Estimates from a network trained on simulations for real and hypothetical materials (not calculations)

We ran ML-r²SCAN on YPt2Sn2 in P4/nmm and found that its reflectivity for light of wavelength 650 nm is 52.8 %.

We ran ML-r²SCAN on orthorhombic La3AlGa10 in Pmmm and found that its reflectivity for light of wavelength 650 nm is 62.8 %.

We ran ML-r²SCAN on tetragonal Al3SnB in I4/mcm and found that its reflectivity for light of wavelength 650 nm is 67.0 %.

We ran ML-r²SCAN on orthorhombic LaMnC2 in Amm2 and found that its reflectivity for light of wavelength 650 nm is 42.8 %.